# A fitted model's guesses

Calculations on Ag_i in rhombohedral Ag3BrSeO3 in R3c with ML-DD-RSH-CAM (remark: further charges may be stable) yield a transition level above valence band (+1/0) of 2.93 eV. With ML-HSE, we obtain for Sr_Al in orthorhombic SrAl2O4 (strontium aluminate) in Pnma (remark: further charges may be stable) a transition level above valence band (+1/0) of 0.43 eV.